Estimated by a model fitted to DFT

A vacancy left by a missing S atom immediately neighbouring one Sn atom in place of a host Mo atom in molybdenite (MoS2) [P63/mmc] was studied in ML-predicted HSE06, where its binding energy (positive if they attract) (Fermi level at the conduction band's bottom) equals 0.07 eV. Within surrogate r2SCAN, interstitially diffusing Ti carrying total charge +3 in SiC (3C) is found to have a migration energy of 2.71 eV. Within estimated HSE06, Sb on Si's site next to interstitial C in quartz (SiO2) [P3221] is found to have a fixed-charge binding energy (q = +1) of 1.23 eV. Within ML-HSE06, interstitial Ni atoms [+1] in wurtzite ZnO is found to have a migration barrier of 0.43 eV. Ag on Zn's site next to Sc on Zn's site in zinc-blende ZnSe was studied in surrogate HSE06, where its binding energy (positive if they attract) (Ag_Zn(0) + Sc_Zn(+1) → Ag_Zn–Sc_Zn(+1)) equals 0.14 eV. Li on the Al sublattice and substitutional Sr on the Al site on neighbouring sites in wurtzite AlN [P63mc] was studied in estimated HSE06, where its fixed-charge binding energy (q = -2) equals 0.27 eV. Within ML-estimated r2SCAN, F substituting O and migrating via a O vacancy in charge state +3 in SrTiO3 (tetragonal) is found to have a migration barrier of 0.69 eV. A H atom at an interstitial site beside substitutional S on the O sublattice in bixbyite In2O3 [Ia-3] was studied in ML-HSE06, where its complex binding energy for total charge +7 equals -1.63 eV. Within estimated HSE06, Zr_i, q = +4 in C [Fd-3m] (diamond-cubic) is found to have an energy barrier for diffusion (excluding formation) of 2.78 eV. Substitutional S on the N site as a nearest neighbour of a single Ga vacancy in wurtzite GaN [P63mc] was studied in surrogate HSE06, where its energy released by the reaction S_N(+1) + v_Ga(-2) → S_N–v_Ga(-1) equals 2.58 eV. Sc_Si bound to a nearest-neighbour Si vacancy in charge state +1 in Si [Fd-3m] (diamond-cubic) was studied in surrogate r2SCAN, where its diffusion barrier equals 1.93 eV. Within ML-HSE06, one N atom in an interstitial position next to substitutional F on the As site in zinc-blende GaAs (remark: shallow levels aren't counted) is found to have a position of the 0/-1 level above the VBM of 1.09 eV. Within ML-predicted HSE06, Si substituting for Cd next to a Zr_Cd substitution in zinc-blende CdTe is found to have a neutral binding energy of 0.17 eV. Within ML-estimated HSE06, La on the Ga sublattice and a single F interstitial side by side in zinc-blende GaSb [F-43m] is found to have an association energy for La_Ga(0) + F_i(+1) → La_Ga–F_i(+1) of 0.34 eV. Re on the Al sublattice directly beside Te substituting for O in α-Al2O3 [R-3c] was studied in ML-predicted HSE06, where its binding energy (positive if they attract) (Fermi level at the valence band's top) equals -3.11 eV. Diffusing Si interstitials [0] in Ge (diamond-cubic) was studied in ML-r2SCAN, where its kinetic barrier to long-range diffusion equals 0.61 eV. A nearest-neighbor pair of a Cu_i interstitial and a Mg_Ti substitution in rutile TiO2 was studied in ML-predicted HSE06, where its binding energy for Mg_Ti(-1) + Cu_i(+2) → Mg_Ti–Cu_i(+1) equals 0.57 eV. Within surrogate HSE06, the S_O substitutional defect with Te at a site normally held by O as its nearest neighbour in monoclinic ZrO2 [P21/c] is found to have a binding energy (positive if they attract) (between neutral defects) of 0.61 eV. K substituting for Zr next to Ni on the Si site in zircon (ZrSiO4) was studied in ML-estimated HSE06 (remark: shallow levels aren't counted), where its transition level above valence band (+1/0) equals 0.77 eV. A complex of a N_O substitution and substitutional N on the O sublattice in polar orthorhombic HfO2 was studied in surrogate HSE06, where its pair binding energy for a Fermi level at the host's own trapped hole's level equals -3.23 eV. The 0 state of the interstitial Mn atom in Hf0.5Zr0.5O2 in hafnia's polar orthorhombic form, with Hf and Zr in alternate (001) planes was studied in ML-predicted HSE06, where its migration barrier equals 1.91 eV. Ti on Ga's site next to Ti on Ga's site in β-Ga2O3 was studied in ML-HSE06, where its binding energy of the neutral pair equals 0 eV. Within ML-predicted HSE06, Be in place of one B atom next to Hf substituting for B in BN [F-43m] is found to have a complex binding energy for total charge -1 of 0.23 eV. Li at a Zn site beside substitutional Ca on the Zn sublattice in zinc-blende ZnS [F-43m] was studied in ML-estimated HSE06 (remark: shallow levels aren't counted), where its position of the 0/-1 level above the VBM equals 0.12 eV.